ML estimates for known or invented materials:

ML-r2SCAN meta-GGA run on Ti₃NbGa₂ (space group P3̄m1, #164) finished: plasma frequency ωp = 2.7 eV
ML-r2SCAN meta-GGA run on Sc₆MnB₄Pt₄ (space group I4̄m2, #119) finished: plasma frequency ωp = 2.3 eV
ML-r2SCAN+rVV10 run on Ta₁₆Nb₇CuS₁₂ (space group P4̄2m, #111) finished: plasma frequency ωp = 2.4 eV
ML-r2SCAN meta-GGA run on NbMoSi (space group Pm, #6) finished: plasma frequency ωp = 3.4 eV
ML-r2SCAN meta-GGA run on ScWMoN₄ (space group Pmn2₁, #31) finished: plasma frequency ωp = 2.1 eV
ML-r2SCAN meta-GGA run on Sm₈Ni₃GeB₇Rh₂₁ (space group Cmm2, #35) finished: plasma frequency ωp = 2.4 eV
ML-r2SCAN meta-GGA run on Hf₂Al₃Co₂ (space group C2/m, #12) finished: plasma frequency ωp = 3.2 eV
ML-r2SCAN meta-GGA run on HfCr₃Pt₁₂ (space group P4/mmm, #123) finished: plasma frequency ωp = 4.0 eV
ML-r2SCAN meta-GGA run on NiCr2Zn3 (space group P4/mmm) finished: plasma frequency ωp = 3.5 eV
ML-r2SCAN+rVV10 run on Ba₃Sr₂Ag₂N (space group I4̄m2, #119) finished: plasma frequency ωp = 2.0 eV
ML-r2SCAN meta-GGA run on Mg₂IrIn₂ (space group Ibam, #72) finished: plasma frequency ωp = 4.4 eV
ML-r2SCAN meta-GGA run on Co3NAs (space group Cmcm) finished: plasma frequency ωp = 2.1 eV